Crystal  Symmetry  Method  Predicted band gap [eV]
ZnSiSbP  No. 24  ML-HSE06  1.05